## In0.5625Ga0.4375As/Si0.84375Ge0.15625 on Si0.625Ge0.375(001)
ML-HSE06 + SOC results
remark: this method failed a lab check
VBO (In₀.₅₆₂₅Ga₀.₄₃₇₅As − Si₀.₈₄₃₇₅Ge₀.₁₅₆₂₅): 0.45 eV

## InₓGa₁₋ₓAs (x = 0.4375)/GaSb, pseudomorphic on InP(001)
ML-HSE06 + SOC results
remark: this method failed a lab check
VBO (In₀.₄₃₇₅Ga₀.₅₆₂₅As − GaSb): -0.80 eV

## InₓGa₁₋ₓP (x = 0.5625)/Zr, pseudomorphic on GaAs(110)
ML-HSE06 + SOC results
remark: this method failed a lab check
VBO (In₀.₅₆₂₅Ga₀.₄₃₇₅P − Zr): -0.05 eV

## Al₀.₅₆₂₅Ga₀.₄₃₇₅As₀.₉₃₇₅Sb₀.₀₆₂₅/GaP, pseudomorphic on GaP(001)
ML-HSE06 + SOC results
remark: this method failed a lab check
VBO (Al₀.₅₆₂₅Ga₀.₄₃₇₅As₀.₉₃₇₅Sb₀.₀₆₂₅ − GaP): 0.55 eV